# Estimates from a network trained on simulations for materials that may not exist (not calculations)

With ML-r²SCAN+rVV10, we obtain for Cd(0001) on BaO-ended BaTiO3(001) (cubic perovskite structure) (remark: this method failed a lab check) a W_sep of 0.51 J/m2.

Calculations on tetragonal PdSe (001) with an orthorhombic Cu3Sn (100) overlayer with ML-r²SCAN+rVV10 (remark: this method failed a lab check) yield a W_sep of 1.56 J/m2.

With ML-r²SCAN, we obtain for MgO-doped GeO2 glass (10 mol% MgO) (remark: a learned potential made the glass) a predicted energy gap including band tails of 3.50 eV.

With ML-r²SCAN and HSE06, we obtain for BaCdCe2S5 [No. 140] an ε_inf of 5.87.

With ML-r²SCAN with HSE06 band edges, we obtain for C on O's site in YScO2(O2) [Cm] (remark: further charges may be stable) an ε(0/-) − E_v of 3.63 eV.

With ML-r²SCAN+rVV10, we obtain for the CoIO3 homobilayer (remark: this method failed a lab check) a work of separation W_sep of 0.525 J/m2.

Calculations on V_{Ca} migration in B10CaGa2O19 [No. 5] (ion charge: 2, path: the easiest) with ML-HSE06 on a learned potential's paths yield an activation energy for migration of 2.77 eV.

With ML-r²SCAN+rVV10 with HSE06 band edges, we obtain for cubic Pt (100) deposited on cubic YNiSb (110) (remark: this method failed a lab check) a Schottky barrier Φ_n of 0.22 eV.